Estimated by a model fitted to DFT

{"compound": "zinc-blende GaAs", "space_group": "F-43m", "system": "O_As-Cl_i pair", "method": "estimated HSE06", "remark": "shallow levels aren't counted", "charge transition level (+2/0) below the conduction band minimum [eV]": 1.17}
{"compound": "wurtzite GaN", "system": "Zn_Ga-Fe_i pair", "method": "ML-estimated HSE06", "remark": "shallow levels aren't counted", "+1/0 transition level relative to the CBM (downward) [eV]": 1.66}
{"compound": "hexagonal La2O3", "system": "In on La's site next to interstitial Na", "method": "surrogate HSE06", "remark": "shallow levels aren't counted", "charge transition level (+1/-1) below the conduction band minimum [eV]": 0.78}
{"compound": "zinc-blende ZnSe", "system": "nearest-neighbour configuration of Li substituting for Zn and one Fe atom in place of a host Zn atom", "method": "ML-estimated HSE06", "remark": "shallow levels aren't counted", "CBM-referenced depth of ε(+1/0) [eV]": 2.41}
{"compound": "monoclinic ZrO2", "system": "S on O's site next to Sr on Zr's site", "method": "surrogate HSE06", "remark": "shallow levels aren't counted", "transition level below conduction band (0/-2) [eV]": 2.75}
{"compound": "C", "space_group": "Fd-3m", "system": "Br replacing a C atom paired with F on the C site", "method": "estimated HSE06", "remark": "shallow levels aren't counted", "+1/0 transition level relative to the CBM (downward) [eV]": 2.47}
{"compound": "4H-SiC", "space_group": "P63mc", "system": "nearest-neighbor pair of titanium on the carbon site and gallium on the silicon site", "method": "estimated HSE06", "remark": "shallow levels aren't counted", "+1/0 thermodynamic level below the CBM [eV]": 2.1}
{"compound": "zinc-blende BAs", "system": "As on B's site next to Se on As's site", "method": "ML-predicted HSE06", "remark": "shallow levels aren't counted", "+2/+1 transition level relative to the CBM (downward) [eV]": 1.65}
{"compound": "β-Ga2O3", "system": "Li on Ga's site next to interstitial N", "method": "ML-predicted HSE06", "remark": "shallow levels aren't counted", "transition level below conduction band (+1/0) [eV]": 2.72}
{"compound": "monoclinic HfO2", "system": "B_Hf-S_O complex", "method": "surrogate HSE06", "remark": "shallow levels aren't counted", "energy of the -1/-2 transition below the conduction band bottom [eV]": 0.19}
{"compound": "alpha-Al2O3", "space_group": "R-3c", "system": "single Ca atom replacing Al with Ta on the Al sublattice as its nearest neighbour", "method": "ML-estimated HSE06", "remark": "shallow levels aren't counted", "distance of the 0/-1 level below the conduction band [eV]": 1.79}
{"compound": "HfZrO4", "space_group": "Pc", "system": "Fe on Hf's site next to Sr on Hf's site, an ordered alloy", "method": "ML-estimated HSE06", "remark": "shallow levels aren't counted", "energy of the +2/+1 transition below the conduction band bottom [eV]": 5.13}